Output of a DFT surrogate for real and hypothetical materials (not first-principles results):

formula & space group & functional & birefringence at 589 nm \\
\hline
triclinic K2NiS2 & P1 & ML-r²SCAN shifted to the HSE06 gap & 0.68 \\